Calculated results with some random noise added

We ran approximate DFT-r2SCAN on Co migration by the interstitial mechanism in Ge [Fd-3m] (diamond-cubic, charge +1, unpaired electrons: 2) (remark: The search reached its limit of time before it had tried every likely hop, so a lower path is likelier than usual) and found that its migration barrier (in all three dimensions) is 0.17 eV.

When Mg hopping between interstitial positions in ordered ferroelectric ZrHfO4 [Pc] (q = +2) is calculated with approximate DFT-r2SCAN, the migration barrier (along [1 0 0]) is 2.51 eV.